Machine-learning estimates, not calculations

{"formula": "α-V2C(010) with a bcc tungsten(111) overlayer", "xc": "ML-estimated r2SCAN+rVV10", "work of separation [J/m²]": 5.43}
{"formula": "zinc-blende aluminum antimonide (100) with a cubic BaNbO3(100) overlayer", "xc": "ML-estimated r2SCAN+rVV10", "remark": "this method failed a lab check: work of separation", "work of separation [J/m²]": 1.51}
{"formula": "orthorhombic dimolybdenum carbide (010) with a hexagonal Nb3S4(10-10) overlayer", "xc": "ML-estimated r2SCAN+rVV10", "work of separation [J/m²]": 2.48}
{"formula": "hexagonal Mo2GaC(10-12) with a fcc aluminum(110) overlayer", "xc": "ML-estimated r2SCAN+rVV10", "work of separation [J/m²]": 2.85}
{"formula": "monoclinic Nb6C5(11-1) with a monoclinic Ni3Sn4(001) overlayer", "xc": "ML-estimated r2SCAN+rVV10", "work of separation [J/m²]": 2.81}
{"formula": "tetragonal barium peroxide (001) with a cubic silicon(110) overlayer", "xc": "ML-estimated r2SCAN+rVV10", "work of separation [J/m²]": 3.44}
{"formula": "hexagonal gallium(II) sulfide (0001) with a rhombohedral bismuth(0001) overlayer", "xc": "ML-estimated r2SCAN+rVV10", "remark": "this method failed a lab check: work of separation", "work of separation [J/m²]": 0.24}
{"formula": "rhombohedral cesium dichloroiodide (10-11) with a tetragonal zirconium trialuminide (101) overlayer", "xc": "ML-estimated r2SCAN+rVV10", "remark": "this method failed a lab check: work of separation", "work of separation [J/m²]": 1.88}
{"formula": "orthorhombic CaAg(001) with a B27-TiB(001) overlayer", "xc": "ML-estimated r2SCAN+rVV10", "work of separation [J/m²]": 2.32}
{"formula": "hexagonal PtSn(10-11) with a bcc sodium(110) overlayer", "xc": "ML-estimated r2SCAN+rVV10", "work of separation [J/m²]": 1.83}
{"formula": "hexagonal LaGa2(0001) with a bcc lithium(111) overlayer", "xc": "ML-estimated r2SCAN+rVV10", "work of separation [J/m²]": 2.15}
{"formula": "orthorhombic CaAg(010) with a hexagonal LaCu2(10-11) overlayer", "xc": "ML-estimated r2SCAN+rVV10", "work of separation [J/m²]": 1.36}
{"formula": "carbon(0001) (graphite structure) covered by beryllium(0001)", "xc": "ML-estimated r2SCAN+rVV10", "remark": "this method failed its lab check", "work of separation [J/m²]": 0.34}
{"formula": "rhombohedral MgB9N(0001) with a cubic SrHg(100) overlayer", "xc": "ML-estimated r2SCAN+rVV10", "remark": "this method failed a lab check: work of separation", "work of separation [J/m²]": 1.42}
{"formula": "monoclinic niobium ditelluride (20-1) with an orthorhombic Ta5B6(010) overlayer", "xc": "ML-estimated r2SCAN+rVV10", "work of separation [J/m²]": 1.16}
{"formula": "Fm-3m SnTe(111) on R-3m RbLuS2(10-14)", "xc": "ML-estimated r2SCAN+rVV10", "work of separation [J/m²]": 0.42}
{"formula": "monoclinic titanium trisulfide (001) with a tetragonal niobium arsenide (103) overlayer", "xc": "ML-estimated r2SCAN+rVV10", "remark": "this method failed a lab check: work of separation", "work of separation [J/m²]": 0.76}
{"formula": "body-centered tetragonal indium(110) with a C15 ScNi2(110) overlayer", "xc": "ML-estimated r2SCAN+rVV10", "work of separation [J/m²]": 2.82}
{"formula": "hcp osmium(0001) with a trigonal silver subfluoride (10-10) overlayer", "xc": "ML-estimated r2SCAN+rVV10", "work of separation [J/m²]": 2.26}
{"formula": "rhombohedral KErTe2(10-11) with a trigonal neodymium oxysulfide (0001) overlayer", "xc": "ML-estimated r2SCAN+rVV10", "work of separation [J/m²]": 0.39}
{"formula": "P4/mmm PdHg(101) on P63/mmc Tm(0001)", "xc": "ML-estimated r2SCAN+rVV10", "work of separation [J/m²]": 3.17}
{"formula": "α-Ga(001) with a hexagonal Ru7B3(10-10) overlayer", "xc": "ML-estimated r2SCAN+rVV10", "work of separation [J/m²]": 3.6}
{"formula": "eulytite-type bismuth germanate (110) with a cubic hafnium dodecaboride (110) overlayer", "xc": "ML-estimated r2SCAN+rVV10", "remark": "this method failed a lab check: work of separation", "work of separation [J/m²]": 2.09}
{"formula": "γ-AgI(110) with a tetragonal copper gallium sulfide (110) overlayer", "xc": "ML-estimated r2SCAN+rVV10", "work of separation [J/m²]": 0.34}